Machine-learning estimates, not calculations

ML-r2SCAN+rVV10 gives cubic NdCd(100)/cubic MgAu(111) a work of separation per unit area of 2.57 J m⁻².
ML-r2SCAN+rVV10 predicts that the Tl(0001)/WSi2(101) interface (remark: this method has passed no lab check, and failed one on pairs that react) has an interface separation energy of 1.45 J m⁻².